Learned estimates of DFT results for real and hypothetical materials:

When RuO2 on Ga2AsSb(001) is calculated with ML-r²SCAN with HSE06 band edges (remark: this method failed a lab check), the Ec − EF at the interface is 0.30 eV. We ran ML-r²SCAN with HSE06 band edges on CoSi2 on c-BN(110) (remark: this method failed a lab check) and found that its Ec − EF at the interface is 2.84 eV. When Be5Au on a Si (111) substrate is calculated with ML-r²SCAN with HSE06 band edges (remark: this method failed a lab check), the Ec − EF at the interface is 0.64 eV. When Y5Si3 on a CdSe (000-1) substrate is calculated with ML-r²SCAN with HSE06 band edges (remark: this method failed a lab check), the Ec − EF at the interface is -0.24 eV.